Surrogate-model predictions

crystal, method, remark, interfacial work of separation [J m⁻²]
TiAl3(001) (I4/mmm) deposited on Co2FeAl(110) (Fm-3m), ML-predicted r2SCAN+rVV10, -, 3.85
ScPd3(100) (Pm-3m) deposited on Zr5Ge3(10-10) (P63/mcm), ML-predicted r2SCAN+rVV10, -, 4.03
TaS2(0001) (P63/mmc) deposited on Bi(0001) (R-3m), ML-predicted r2SCAN+rVV10, -, 0.54
Zn(0001) (P63/mmc) deposited on Mo2C(101) (Pbcn), ML-predicted r2SCAN+rVV10, -, 2.91
ThRh3(100) (Pm-3m) deposited on Ba5Sb4(100) (Cmce), ML-predicted r2SCAN+rVV10, this method failed a lab check: work of separation, 2.85
TaN(10-10) (P-6m2) deposited on BaAg2(011) (Imma), ML-predicted r2SCAN+rVV10, -, 1.33
Au(111) (Fm-3m) deposited on KCl(100) (Fm-3m), ML-predicted r2SCAN+rVV10, this method failed a lab check: work of separation, 0.4
YH2(111) (Fm-3m) deposited on Cu3TaS4(110) (P-43m), ML-predicted r2SCAN+rVV10, this method failed a lab check: work of separation, 1.02